Estimates for ideal, clean interfaces

Calculations on Ir₃Si (110) on top of SrN₂O₆ (100) with ML-r2SCAN+rVV10 (remark: this method failed a lab check: work of separation) yield a W_sep of 0.95 J/m2. Calculations on SiTe₂ (0001) on top of KSmS₂ (10-14) with ML-r2SCAN+rVV10 (remark: this method failed a lab check: work of separation) yield a W_sep of 0.29 J/m2.